Machine-learning estimates, not calculations

Pm-3m TmTl(111) grown on P4_2/mnm MgF2(101) by estimated r2SCAN+rVV10 (remark: this method failed a lab check: work of separation) → work of separation W_sep 1.1 J m-2
Pm-3m HoHg(110) grown on Pmmn CuTe(001) by estimated r2SCAN+rVV10 → work of separation W_sep 1.4 J m-2
P2_1/c Co2Al9(001) grown on F-43m LiAlGe(110) by estimated r2SCAN+rVV10 (remark: this method failed a lab check: work of separation) → work of separation W_sep 1.8 J m-2
Cmmm Ta5B6(010) grown on P-1 Ca2V2O7(101) by estimated r2SCAN+rVV10 (remark: this method failed a lab check: work of separation) → work of separation W_sep 1.1 J m-2
Mo(110) coating on YTaO4(010) by estimated r2SCAN+rVV10 (remark: this method failed a lab check: a work of adhesion's change between two substrates) → work of separation W_sep 1.4 J m-2
Pnma SrRuO3(010) grown on P-4m2 AlInP2(001) [zincblende (100)] by estimated r2SCAN+rVV10 (remark: this method failed a lab check: work of separation) → work of separation W_sep 2 J m-2
Pmmn Cu3Al(100) grown on P2_1/m TiS3(001) by estimated r2SCAN+rVV10 (remark: this method failed a lab check: work of separation) → work of separation W_sep 0.8 J m-2